Estimated by a model fitted to DFT

Q: What does surrogate DFT-HSE06 give for a Si_i-Pt_C pair in 3C-SiC?
A: The complex binding energy for neutral defects (positive means attraction) is 3.42 eV.

Q: What does ML-predicted DFT-HSE06 give for a Hf_O-Fe_Hf pair in o-HfO2 (Pca21, #29)?
A: The complex binding energy for neutral defects (positive means attraction) is 5.58 eV.

Q: What does ML-predicted DFT-HSE06 give for a F_Si-Al_Si pair in c-Si?
A: The complex binding energy for p-type limit, EF = Ev (positive means attraction) is 2.37 eV.

Task: estimate the ML-predicted DFT-HSE06 result for a V_O-Mn_Al pair in theta-Al2O3 (C2/m, #12).
Answer: complex binding energy for (Mn_Al-V_O) (q = +3) formed from Mn_Al (q = +1) + V_O (q = +2) (positive means attraction) -0.88 eV

Task: estimate the surrogate DFT-HSE06 result for a V_N-Hf_Ga pair in alpha-GaN.
Answer: complex binding energy for neutral defects (positive means attraction) 1.17 eV